arsenic-selenium-sulfur glass (23 at.% As, 23 at.% Se and 54 at.% S) / ML-r2SCAN+rVV10 (remark: a learned potential made the glass) / formation energy E_f 0.03 eV per atom
LaPuRuP2 [I-4m2] / ML-r2SCAN / bare plasma frequency ω_pl 2.12 eV
AgTaO3/YSc0.25In0.75O3 interface on a (001) SrTiO3 substrate / an ML model of a dielectric-dependent hybrid with spin–orbit coupling (remark: this method failed a lab check) / valence band offset E_v(first layer) − E_v(second layer) 0.61 eV
c-BN (110)–CaGe interface / ML-r2SCAN / γ_int 2.90 J/m2
Mn5ZnNi6O16 [Aem2], (100) surface / an ML model of the study of adsorption in HSE06+D4 (starting from r2SCAN's structures) / hydrogen adsorption energy E_ads at the HSE06-D4 level -1.34 eV
K8Ac3LaY4Te16 [P41] / ML-r2SCAN+rVV10 / enthalpy of formation -1.68 eV per atom
LiGdMgTe3 [P-1] / ML-r2SCAN+rVV10 / electron effective mass 1.31 m_e
Mg3CdTe4 [P-43m], (210) surface / ML-r2SCAN / IP 5.56 eV
NiIn2Te4 [P1] / ML-r2SCAN+rVV10 / enthalpy of formation -0.30 eV per atom
Na3VO4 [I-42m], oxygen vacancy hopping, ion charge: 2, path: the easiest / ML-r2SCAN on a learned potential's paths / diffusion barrier 0.81 eV
RuAl(110) on SrMoO4(001) (scheelite structure) / ML-r2SCAN+rVV10 (remark: this method failed a lab check) / work of separation 0.93 J/m2
MoB2 (10-14) on top of AlPO4 (0001) / ML-r2SCAN+rVV10 (remark: this method failed a lab check) / work of separation 1.58 J/m2
titanium-selenium-sulfur glass (30 at.% Ti, 56 at.% Se and 14 at.% S) / ML-r2SCAN+rVV10 (remark: a learned potential made the glass) / formation energy E_f -1.06 eV per atom
Cu3Pb [Pmmn], (031) surface / ML-r2SCAN / surface energy 0.66 J/m2
Cu3Au (111)/HfO2 (110) (polar orthorhombic hafnia type) interface / ML-r2SCAN+rVV10 with HSE06 band edges / Schottky barrier Φ_n 2.91 eV
Ba2MgReTe6 [Fm-3m] / ML-r2SCAN / bare plasma frequency ω_pl 2.39 eV